Surrogate-model predictions

compound  method  remark  W_sep [J/m2]
Cmcm LaRh(010) on Im-3m V(110)  surrogate r2SCAN+rVV10  -  2.86
film of hexagonal Hf(0001) on wurtzite CuI(10-10)  surrogate r2SCAN+rVV10  this method failed a lab check: work of separation  2.15